Q: What does ML-r2SCAN+rVV10 give for a neutral Ag-site vacancy in Ag<sub>3</sub>Ga<sub>2</sub>AlSe<sub>6</sub> (No. 144) (Ag-rich limit)?
A: The formation enthalpy is 0.57 eV.